# ML estimates for known or invented materials (not first-principles results)

Mg3Co2Al7 (C2/c) by ML-r2SCAN → Drude plasma frequency 3.2 eV
Sc₃Cu₆Sb₃Ru₄ (R3m) by ML-r2SCAN → unscreened plasma frequency ωp from the r²SCAN functional 2.5 eV
Ta₄Ag₂Te₈RuS₃ (P4/mmm) by ML-r²SCAN+rVV10 → Drude plasma frequency 1.7 eV
Ba4Sr2Ca3Si18 (P-4m2) by ML-r2SCAN → Drude plasma frequency 2.5 eV
Li₄Cu₃Sn₄Pd₃ (P6₃mc) by ML-r²SCAN+rVV10 → Drude plasma frequency 5.4 eV
Ti₂V₄Ga₃C₃ (C2/c) by ML-r2SCAN → Drude plasma frequency 2.5 eV
Sr₂MgZn₃Ge₄ (P4̄m2) by ML-r2SCAN → Drude plasma frequency 4.8 eV
Al₅Fe₂SnMo₂W₁₀ (P1̄) by ML-r2SCAN → Drude plasma frequency 2.4 eV